Read every value below as a machine-learned estimate of what the stated method would give, not as a calculation or measurement. Some random noise has been added.

Turning to an arsenic substitutional neighboring a zirconium substitutional (AsGe–ZrGe) in germanium, the surrogate HSE association energy (neutral defects, > 0 is attractive) amounts to 1.1 eV.
The binding energy (positive if they attract) (between neutral defects) obtained with surrogate HSE for a substitutional Ag dopant neighboring a Cr interstitial (Ag_Ge–Cr_i) in Ge is 1.76 eV.
For reference, the surrogate HSE E_bind (neutral pair from neutral constituents, > 0 is attractive) for the Fe-H pair (Fe_Si–H_i) in silicon-I is 2.22 eV.
Method: surrogate HSE; property: interstitial-to-cluster binding energy; structure: interstitial S trapped by a single Bi2V defect in α-germanium (remark: all defects neutral); value: 2.03 eV.
At the surrogate HSE level, the complex binding energy (positive = bound) for neutral defects for a defect pair of interstitial Na and interstitial Pt in diamond cubic Si is 1.1 eV.
If surrogate HSE is used for a substitutional hafnium impurity complexed with a substitutional palladium impurity (Hf_{Ge}–Pd_{Ge}) in Ge, the resulting binding energy (positive if they attract) (between neutral defects) is 1.37 eV.
